Values estimated by a neural network for real and hypothetical materials (not simulated directly):

[ML-hybrid DFT (HSE06)] In2AgPO6 (space group R3, #146): estimated band gap E_g = 2.3 eV
[ML-DD-RSH-CAM with spin-orbit coupling] LuScO3 (space group P63cm): estimated band gap E_g = 6.2 eV
[ML-hybrid DFT (HSE06)] BiScP2O8 (space group P-3m1, #164): estimated band gap E_g = 4.9 eV
[ML-hybrid DFT (HSE06)] LiGa3As2Te2 (space group P-4m2): estimated band gap E_g = 1.3 eV
[ML-hybrid DFT (HSE06)] LiGeSbTe3 (space group P3m1, #156): estimated band gap E_g = 1.1 eV
[ML-hybrid DFT (HSE06)] InCu3O3 (space group Pnna, #52): estimated band gap E_g = 1.5 eV
[ML-hybrid DFT (HSE06)] SbAsS3 (space group Pnma, #62): estimated band gap E_g = 1.6 eV
[ML-hybrid DFT (HSE06)] Cu3Ag3SrBa2Si3Se12 (space group P1, #1): estimated band gap E_g = 2.0 eV
[ML-GW (G0W0 from r2SCAN)] Zn2GeS4 (space group P2_1/c, #14): estimated band gap E_g = 3.8 eV
[ML-hybrid DFT (HSE06)] PbCeRa2O6 (space group Fm-3m, #225): estimated band gap E_g = 3.6 eV
[ML-hybrid DFT (HSE06)] CrAg3SbPd2Se7 (space group P3m1): estimated band gap E_g = 0.0 eV
[ML-hybrid DFT (HSE06)] RhS2O6F2 (space group P-1, #2): estimated band gap E_g = 3.3 eV
[ML-hybrid DFT (HSE06)] Cu3(BO3)(CO3)(OH) (space group Cm): estimated band gap E_g = 3.5 eV
[ML-hybrid DFT (HSE06)] Mo2O2BrH (space group Pmm2, #25): estimated band gap E_g = 2.0 eV
[ML-hybrid DFT (HSE06)] Nd12Cu3Te13Pd6Se4 (space group Pm-3m, #221) (remark: 4f levels left out): estimated band gap E_g = 0.0 eV
[ML-hybrid DFT (HSE06)] Ga2Ti3Si3Ge (space group Cmc2_1, #36): estimated band gap E_g = 0.0 eV
[ML-evGW0] SnSrLi2As2 (space group P3m1, #156): estimated band gap E_g = 1.0 eV
[ML-HSE06+D3] NaSr3CrS5 (space group P21): estimated band gap E_g = 2.4 eV
[ML-hybrid DFT (HSE06)] LiNaCsSb (space group Imm2, #44): estimated band gap E_g = 1.3 eV
[ML-hybrid DFT (HSE06)] Sc2Ge2O7 (space group P-1): estimated band gap E_g = 5.6 eV
[ML-hybrid DFT (HSE06)] NiV3Ti13O32 (space group Pc, #7): estimated band gap E_g = 1.9 eV
[ML-GW (G0W0 from r2SCAN)] Ge3AsP2 (space group C2/m, #12): estimated band gap E_g = 1.3 eV
[ML-hybrid DFT (HSE06)] SrFeVS4 (space group P41): estimated band gap E_g = 1.7 eV
[ML-GW (G0W0 from r2SCAN)] AgBiCr2O8 (space group I-4): estimated band gap E_g = 2.3 eV